Estimates, from a fitted model

Columns: ML-estimated lattice thermal conductivity [W m⁻¹ K⁻¹]; ML-estimated incompressibility [gigapascals]
Ce0.7Pr0.3Te1.95, 1.56 58
BaP2V2, 7.5 71
Ba0.0688Nb0.7912CoSb, 3.56 140
Ge6NbPd, 3.04 120
R-3 GaGeTe3, 1.34 35
Sc4SbB4, 17.8 120
Nb0.8Co0.68W0.32Sb, 5.3 160
Ga4Rh2Tb5, 3.27 80
Ca0.392Sr0.588Fe4Sb12.08, 1.54 90
HgSbSeO, 0.78 37
P21/c Cs0.75K0.25HgAsS3, 0.406 19
CeSiTe3, 1.37 35